Machine-learning estimates, not calculations

We ran surrogate r2SCAN+rVV10 on Pa-3 CuS2(100) on P21/m HfTe3(001) and found that its ideal work of separation (W_sep) is 0.3 J/m².
We ran surrogate r2SCAN+rVV10 on NiMnSb(111) deposited on Bi2O3(010) (remark: this method failed a lab check: work of separation) and found that its ideal work of separation (W_sep) is 1.6 J/m².
We ran surrogate r2SCAN+rVV10 on WSi2(001) deposited on ZrOS(110) (remark: this method failed a lab check: work of separation) and found that its ideal work of separation (W_sep) is 1.3 J/m².
When I4/mcm Ta5Si3(211) on R-3 BiI3(0001) is calculated with surrogate r2SCAN+rVV10 (remark: this method failed a lab check: work of separation), the ideal work of separation (W_sep) is 0.8 J/m².
We ran surrogate r2SCAN+rVV10 on Fm-3m HgF2(100) on P4mm BaTiO3(100) and found that its ideal work of separation (W_sep) is 1.6 J/m².
When CaNb2O4(010) deposited on CaPtF6(11-20) is calculated with surrogate r2SCAN+rVV10, the ideal work of separation (W_sep) is 3 J/m².
We ran surrogate r2SCAN+rVV10 on Al(100) deposited on SnSe(100) [Pnma] (remark: this method failed a lab check: work of separation) and found that its ideal work of separation (W_sep) is 0.6 J/m².
When P-421c Pd4Se(100) on Fd-3m MgAl2O4(110) is calculated with surrogate r2SCAN+rVV10 (remark: this method failed a lab check: work of separation), the ideal work of separation (W_sep) is 1.3 J/m².
We ran surrogate r2SCAN+rVV10 on Pm-3m YZn(111) on Pm-3m SmRh(110) and found that its ideal work of separation (W_sep) is 2.5 J/m².
When I-42d CdSiAs2(110) on Fm-3m NaBr(100) is calculated with surrogate r2SCAN+rVV10, the ideal work of separation (W_sep) is 0.2 J/m².
When the Mo2C(111)/Co(0001) interface is calculated with surrogate r2SCAN+rVV10 (remark: this method has passed no lab check, and failed one on pairs that react), the separation work is 3.6 J/m².
When Pm-3m CsAu(110) on Pmc21 AlInN2(100) [wurtzite (11-20)] is calculated with surrogate r2SCAN+rVV10, the ideal work of separation (W_sep) is 0.7 J/m².
We ran surrogate r2SCAN+rVV10 on CaSe(100) deposited on RbMnF3(100) and found that its ideal work of separation (W_sep) is 1.2 J/m².
We ran surrogate r2SCAN+rVV10 on Ta2Si(101) deposited on TaB2(0001) and found that its ideal work of separation (W_sep) is 4.7 J/m².
We ran surrogate r2SCAN+rVV10 on P63/mmc NiSb(10-11) on Fm-3m Ir(100) and found that its ideal work of separation (W_sep) is 3.6 J/m².
We ran surrogate r2SCAN+rVV10 on YB2(10-11) deposited on HoHg(100) and found that its ideal work of separation (W_sep) is 2.5 J/m².
When Pt(110) deposited on Bi12SiO20(110) is calculated with surrogate r2SCAN+rVV10 (remark: this method failed a lab check: work of separation), the ideal work of separation (W_sep) is 1.5 J/m².
When FeNi3(110) deposited on Mo5Ge3(110) is calculated with surrogate r2SCAN+rVV10, the ideal work of separation (W_sep) is 4.7 J/m².
We ran surrogate r2SCAN+rVV10 on R-3m Y2C(0001) on P-1 HfZrO4(110) [baddeleyite (110)] (remark: this method failed a lab check: work of separation) and found that its ideal work of separation (W_sep) is 1.8 J/m².
When cubic TaN(100) deposited on bcc W(111) is calculated with surrogate r2SCAN+rVV10, the ideal work of separation (W_sep) is 4.2 J/m².
When Pm-3m RbCaF3(100) on Fm-3m NaF(100) is calculated with surrogate r2SCAN+rVV10, the ideal work of separation (W_sep) is 0.8 J/m².
We ran surrogate r2SCAN+rVV10 on HoTl(111) deposited on Th3N4(0001) (remark: this method failed a lab check: work of separation) and found that its ideal work of separation (W_sep) is 1.6 J/m².
We ran surrogate r2SCAN+rVV10 on Im-3m V(100) on Fd-3m LaRh2(111) and found that its ideal work of separation (W_sep) is 3.3 J/m².
When MoP(0001) deposited on Al(110) is calculated with surrogate r2SCAN+rVV10, the ideal work of separation (W_sep) is 4.4 J/m².
We ran surrogate r2SCAN+rVV10 on hexagonal MoS2(0001) deposited on MgRh2O4(100) and found that its ideal work of separation (W_sep) is 0.7 J/m².
When HfC(100) deposited on V3B2(201) is calculated with surrogate r2SCAN+rVV10, the ideal work of separation (W_sep) is 3.6 J/m².
When Nb3Pt(110) deposited on Ba5Nb4O15(0001) is calculated with surrogate r2SCAN+rVV10 (remark: this method failed a lab check: work of separation), the ideal work of separation (W_sep) is 1.7 J/m².
When P63/mmc Nb2GaC(0001) on P63mc GaN(11-20) is calculated with surrogate r2SCAN+rVV10 (remark: this method failed a lab check: work of separation), the ideal work of separation (W_sep) is 3.2 J/m².
When HgIn(11-20) deposited on Ni(111) is calculated with surrogate r2SCAN+rVV10, the ideal work of separation (W_sep) is 2.4 J/m².
We ran surrogate r2SCAN+rVV10 on RbGeI3(110) deposited on ScNiSb(110) and found that its ideal work of separation (W_sep) is 1.3 J/m².
We ran surrogate r2SCAN+rVV10 on Fm-3m Ca(100) on Fd-3m LaRh2(111) and found that its ideal work of separation (W_sep) is 1.9 J/m².
When FePt(001) deposited on HfMo2(111) is calculated with surrogate r2SCAN+rVV10, the ideal work of separation (W_sep) is 5.2 J/m².